Output of a DFT surrogate for materials that may not exist

With ML-DFT-r2SCAN, we obtain for KLiMgS2 (space group Fdd2) a bulk modulus of 31.3 GPa.
Calculations on CMgNSi (space group P21/c) with ML-DFT-r2SCAN yield a bulk modulus of 155 GPa.
With ML-DFT-r2SCAN, we obtain for Mg7Sn2Sb2 (space group R-3m) a bulk modulus of 43.2 GPa.
With ML-DFT-r2SCAN, we obtain for AgAlCaSr3Zn3 (space group Cmc21) a bulk modulus of 31.7 GPa.
Calculations on Au3LaSn (space group Cmcm) with ML-DFT-r2SCAN yield a bulk modulus of 93 GPa.
With ML-DFT-r2SCAN, we obtain for La4NiPt3 (space group Pmm2) a bulk modulus of 81 GPa.
With ML-DFT-r2SCAN, we obtain for barium sulfate (space group Cmcm) a bulk modulus of 48.4 GPa.
Calculations on MgRuAl6 (space group Cm) with ML-DFT-r2SCAN yield a bulk modulus of 102 GPa.
With ML-r²SCAN+rVV10, we obtain for Cs3Sr5PaSe3S6 (space group R3) a bulk modulus of 37.4 GPa.
Calculations on B4Co15Nb17 (space group R3m) with ML-DFT-r2SCAN yield a bulk modulus of 211 GPa.
Calculations on PrIn2F5 (space group Pnma) with ML-r²SCAN+rVV10 yield a bulk modulus of 32.7 GPa.
With ML-DFT-r2SCAN, we obtain for Cl3F9Fr2H8Mg4N4 (space group P21/m) a bulk modulus of 32.4 GPa.